| crystal | space group | system | theory | ionization potential [eV] |
|---|---|---|---|---|
| TlInTe2 (thallium indium telluride) | I4/mcm | (103) surface plane | ML-DFT-r2SCAN | 5.0 |
| CaLa2CuO5 (calcium lanthanum copper oxide) | P3 | (0001) surface plane | ML-DFT-r2SCAN | 4.1 |
| La4Y2S9 (lanthanum yttrium sulfide) | C2/m | (20-1) surface plane | ML-DFT-r2SCAN | 6.1 |
| MgGeTa2Mo2O12 | Cmmm | (001) surface plane | ML-DFT-r2SCAN | 4.9 |